compound  space group  method  remark  result
CaZn2Sn  Pmma  ML-r2SCAN meta-GGA  -  predicted energy band gap 0.0 eV
Mo$_3$W deposited on ZrO$_2$, with 7 O/nm² at the interface  -  ML-r2SCAN meta-GGA  a learned potential made the glass  work of adhesion W$_{ad}$ for rigid separation 2.9 J/m^2
Y$_2$PdZn$_7$  P$\bar{4}$m2  ML-r2SCAN meta-GGA  -  bulk modulus K 89 GPa
Hf$_{0.67}$Nb$_{0.33}$O$_{2.17}$ glass  -  ML-r2SCAN meta-GGA  a learned potential made the glass  static dielectric constant 20